Neural-network predictions for known or invented materials.

crystal  symmetry  case  functional  remark  result
C7H15NO4(001) slab  No. 4  -  ML-r2SCAN+rVV10  -  surface energy σ 0.18 J/m2
FeNi3(111) (Pm-3m)/BAs(100) (F-43m) junction, lattice match 2  -  -  ML-r2SCAN+rVV10  this method failed a lab check  ideal work of separation 2.83 J/m2
bismuth  No. 166  dilute solid solution of manganese  ML-r2SCAN+rVV10  -  enthalpy of dissolution of the solute from its elemental form 1.04 eV
In0.375Ga0.625As0.4375Sb0.5625/Ga0.75In0.25As interface, coherently strained to (001)-oriented Al0.1875Ga0.8125Sb  -  -  ML-HSE06 + spin-orbit coupling  this method failed a lab check  VBO (first layer − the second layer) 0.12 eV